Machine-learning estimates, not calculations

Compound & Space group & Case & Method & Result \\
\hline
wurtzite GaN & - & complex of As on the N site and a Cr atom at an interstitial site & ML-HSE06 & charge-neutral pair binding energy 0.4 eV \\
monoclinic HfO2 & - & Ta on Hf's site next to interstitial Ni & ML-estimated HSE06 & binding energy (positive if they attract) (Ta_Hf(+1) + Ni_i(+1) → Ta_Hf–Ni_i(+2)) -0.16 eV \\
alpha-Al2O3 & R-3c & Ca_Al-P_O complex & surrogate HSE06 & binding energy for E_F pinned at the conduction band's bottom -0.5 eV \\
3C-SiC & - & B_C-F_Si complex & ML-estimated HSE06 & binding energy (positive if they attract) (B_C(0) + F_Si(+1) → B_C–F_Si(+1)) 2.93 eV \\